Estimates, from a fitted model

What's the ML-estimated energy gap of Cm MgGeAg$_{2}$STe$_{3}$? It's 1.44 electron volts. SrAl3Ir (I4mm)? ML-estimated lattice constant c is 8.5 Å. As for RbBiP2S6, its ML-estimated band gap is 2.71 electron-volts. Note that the room-temperature ML-estimated hardness of Mn$_{2.5}$Br$_{0.5}$ is 3.96 GPa.